Output of a DFT surrogate for possibly hypothetical materials (not simulated directly).

With ML-r2SCAN+rVV10, we obtain for Ta2S9 [C2/c] a predicted electronic band gap of 1.27 eV.
With ML-r²SCAN, we obtain for a (101̄0)-oriented surface of GaAlS₃ [P6₁] a γ_surf of 0.51 J/m^2.
Calculations on Au₂ZnAl₂ [P3̄m1] with ML-r²SCAN yield a predicted electronic band gap of 0.00 eV.
Calculations on Mg₂MoRh₃ [P4/mmm] with ML-r²SCAN yield a modulus of rigidity of 79 GPa.
Calculations on the interface of Mg₀.₁₂₅Zn₀.₈₇₅O with Al₀.₆₈₇₅Ga₀.₃₁₂₅N, pseudomorphic on In₀.₁₈₇₅Ga₀.₈₁₂₅N(0001) with ML-HSE06 + SOC (remark: this method failed a lab check) yield a conduction band offset of Al₀.₆₈₇₅Ga₀.₃₁₂₅N with respect to Mg₀.₁₂₅Zn₀.₈₇₅O of 0.90 eV.
Calculations on tetragonal BiOF(001) on a monoclinic Pb₂O₃(100) substrate with ML-r2SCAN+rVV10 with HSE06 band edges yield a valence band offset of BiOF with respect to Pb₂O₃ of -1.29 eV.
With ML-r²SCAN, we obtain for BaAu₂P₄ [Fddd] (at a temperature of 300 K) an isotopically pure lattice thermal conductivity of 3.02 W m-1 K-1.
With ML-r²SCAN, we obtain for amorphous Fe40Nb34Ta8Si18 (remark: a learned potential made the glass) an E_form of -0.08 eV per atom.
Calculations on amorphous Se95B5 oxynitride with 73% N with ML-r2SCAN with HSE06's shift (remark: a learned potential made the glass; this method failed a lab check) yield a predicted optical band gap (Tauc) of 2.76 eV.
Calculations on ZnHfB₄C₁₆N₁₆ [P3̄m1] with ML-r2SCAN+rVV10 yield a predicted electronic band gap of 0.18 eV.
With ML-r2SCAN+rVV10, we obtain for Fm-3m Ir(100) on Fm-3m YN(100) (remark: this method failed a lab check) a work of interfacial separation of 2.50 J/m^2.
Calculations on SrPb on amorphous SiO2 with ML-r²SCAN (remark: a learned potential made the glass; this method failed a lab check) yield a Φ_m,eff of 2.97 eV.